Estimates, from a fitted model

For each compound: ML-estimated longitudinal acoustic velocity [km/sec]; ML-estimated shear modulus [GPa]; ML-estimated atomic volume Ω [Å³/atom]
Ti5.024Si2.44Au0.1608Al0.3752, 7.4 89 15.67
Zr3InCO, 6.0 85 15.88
EuFeCoAs2, 4.0 39.0 18.04
ZrMo0.8Ta1.2, 4.5 48.2 19.20
Ge3S, 3.9 23.7 21.1
CeNiBi (F-43m), 3.6 38.6 24.3
TiVP, 7.8 110 13.65
BaAg4As2, 3.4 22.6 21.8